ML-PBEsol gives the (110) face of GaAuBa<sub>2</sub> (space group P2<sub>1</sub>/m) an E<sub>vac</sub> − E<sub>F</sub> of 2.14 eV.

ML-r2SCAN+rVV10 predicts that C<sub>12</sub>H<sub>8</sub>CdN<sub>4</sub>O<sub>2</sub> (space group P2<sub>1</sub>/c) has an effective mass of electrons of 5.9 m_0.